## AlO3P in R3, hydrogen interstitial (H_i)
ML-r2SCAN with HSE06 band edges results
remark: further charges may be stable
E_CBM - E(+/0): 3.03 eV

## S2Si in Ibam, arsenic replacing silicon (As_Si)
ML-HSE06 results
remark: further charges may be stable
E_CBM - E(+/0): 2.39 eV

## SrSc2O4 in Cmcm, Sr vacancy
ML-HSE06 results
remark: further charges may be stable
E_CBM - E(+/0): 3.67 eV

## double perovskite DyNbO6Sr2, molybdenum replacing niobium (Mo_Nb)
ML-r2SCAN with HSE06 band edges results
remark: further charges may be stable; 4f levels left out
E_CBM - E(+/0): 1.41 eV

## aluminum vanadium oxide (AlV3O9) in C2/c, hydrogen interstitial (H_i)
ML-r2SCAN with HSE06 band edges results
remark: further charges may be stable
E_CBM - E(+/0): 1.37 eV

## Li2PtO2 in Immm, Pt on Li's site
ML-r2SCAN with HSE06 band edges results
remark: further charges may be stable
E_CBM - E(+/0): 2.03 eV

## CsCaSb in P4/nmm, Gd on Ca's site
ML-r2SCAN+rVV10 with HSE06 band edges results
remark: further charges may be stable; 4f levels left out
E_CBM - E(+/0): 0.44 eV

## strontium gallium nitride (Sr3GaN3) in P63/m, lithium interstitial (Li_i)
ML-DD-RSH-CAM results
remark: further charges may be stable
E_CBM - E(+/0): 0.09 eV

## BNa3P2 in P21/c, antisite boron on the phosphorus sublattice (B_P)
ML-r2SCAN with HSE06 band edges results
remark: further charges may be stable
E_CBM - E(+/0): 2.43 eV

## La4O7Se3Si2 in I41/amd, nickel replacing lanthanum (Ni_La)
ML-r2SCAN with HSE06 band edges results
remark: further charges may be stable
E_CBM - E(+/0): 3.28 eV

## BaCaAg2Te2F2 in P21/c, F vacancy
ML-DD-RSH-CAM results
remark: further charges may be stable
E_CBM - E(+/0): 1.00 eV

## Sr3Si2As4 in C2/c, Ni on As's site
ML-r2SCAN+rVV10 with HSE06 band edges results
remark: further charges may be stable
E_CBM - E(+/0): 1.21 eV

## sodium aluminum tin phosphide (NaAlSnP2) in P3m1, oxygen replacing phosphorus (O_P)
ML-HSE06 results
remark: further charges may be stable
E_CBM - E(+/0): 0.72 eV

## yttrium oxide (Y2O3) in Pnma, fluorine replacing oxygen (F_O)
ML-r2SCAN with HSE06 band edges results
remark: further charges may be stable
E_CBM - E(+/0): 0.00 eV

## bismuth oxide (Bi2O3) in P61, germanium replacing oxygen (Ge_O)
ML-r2SCAN with HSE06 band edges results
remark: further charges may be stable
E_CBM - E(+/0): 1.13 eV

## BeCu2Se4Si in I-42m, magnesium replacing copper (Mg_Cu)
ML-HSE06 results
remark: further charges may be stable
E_CBM - E(+/0): 0.04 eV

## barium strontium oxide (Ba2SrO3) in Immm, dysprosium replacing strontium (Dy_Sr)
ML-r2SCAN with HSE06 band edges results
remark: further charges may be stable; 4f levels left out
E_CBM - E(+/0): 0.00 eV

## ordoñezite (O6Sb2Zn), fluorine replacing oxygen (F_O)
ML-r2SCAN with HSE06 band edges results
remark: further charges may be stable
E_CBM - E(+/0): 0.01 eV

## Hf3SnO8 in P2, Nb on Hf's site
ML-HSE06 results
remark: further charges may be stable
E_CBM - E(+/0): 1.56 eV

## potassium magnesium hydride (K2MgH4) in I4/mmm, chromium replacing magnesium (Cr_Mg)
ML-r2SCAN with HSE06 band edges results
remark: further charges may be stable
E_CBM - E(+/0): 2.39 eV

## ordered InAs0.75P0.25 in P-43m, oxygen replacing phosphorus (O_P)
ML-HSE06 results
remark: further charges may be stable
E_CBM - E(+/0): 0.00 eV

## zirconium nitride (Zr3N4) in I-43d, hydrogen interstitial (H_i)
ML-r2SCAN with HSE06 band edges results
remark: further charges may be stable
E_CBM - E(+/0): 0.00 eV

## CaMgO8S2 in P-3m1, chromium replacing magnesium (Cr_Mg)
ML-HSE06 results
remark: further charges may be stable
E_CBM - E(+/0): 5.01 eV

## In7Ga7B2N16 in Cm, N on B's site
ML-r2SCAN with HSE06 band edges results
remark: further charges may be stable
E_CBM - E(+/0): 0.73 eV